A fitted model's guesses for real and hypothetical materials:

Calculations on LiCr<sub>3</sub>In<sub>2</sub>PbF<sub>18</sub> in C2/m, monoclinic with ML-r2SCAN+U yield a G-modulus of 33.6 GPa.
Calculations on Cu<sub>4</sub>ScSe<sub>4</sub> in I-42m, tetragonal with ML-r2SCAN yield a G-modulus of 22.5 GPa.
With ML-r2SCAN, we obtain for SrNb2Pd2Pb2O11 in Fmmm a G-modulus of 67 GPa.
Calculations on Na2TlSb in Fm-3m with ML-r2SCAN+rVV10 yield a G-modulus of 19.7 GPa.
With ML-r2SCAN+rVV10, we obtain for Y<sub>2</sub>SiSb<sub>14</sub>Pd<sub>8</sub>Pb<sub>14</sub> in P4/mmm, tetragonal a G-modulus of 24.0 GPa.
With ML-r2SCAN, we obtain for PaS in P6<sub>3</sub>/mmc, hexagonal a G-modulus of 62 GPa.
Calculations on SrCuAg3 in I-4m2 with ML-r2SCAN yield a G-modulus of 17.9 GPa.
With ML-r2SCAN, we obtain for Sc<sub>7</sub>Al in Fm-3m, cubic a G-modulus of 34.1 GPa.
With ML-r2SCAN+rVV10, we obtain for Fr2K2OI2 in I4/mmm a G-modulus of 7.2 GPa.
With ML-r2SCAN, we obtain for Ca<sub>4</sub>Cu<sub>3</sub>In in I4/mmm, tetragonal a G-modulus of 21.6 GPa.
Calculations on Na<sub>3</sub>Ce<sub>2</sub>NpS<sub>6</sub> in C2/m, monoclinic with ML-r2SCAN+rVV10 yield a G-modulus of 29.2 GPa.
With ML-r2SCAN, we obtain for InPtSbO<sub>6</sub> in P-31c, trigonal a G-modulus of 83 GPa.
Calculations on Zr<sub>3</sub>Mn<sub>2</sub>Ga in P4/mmm, tetragonal with ML-r2SCAN yield a G-modulus of 46.6 GPa.
With ML-r2SCAN+rVV10, we obtain for Cd(C<sub>4</sub>H<sub>3</sub>S<sub>2</sub>N<sub>2</sub>)Br·H<sub>2</sub>S in P2<sub>1</sub>/c, monoclinic a G-modulus of 6.9 GPa.
With ML-r2SCAN+rVV10, we obtain for Zr<sub>2</sub>AsTe<sub>2</sub> in P-3m1, trigonal a G-modulus of 26.8 GPa.
Calculations on LaAlZn<sub>2</sub>Fe<sub>6</sub>Ni<sub>8</sub> in C2/m, monoclinic with ML-r2SCAN yield a G-modulus of 58 GPa.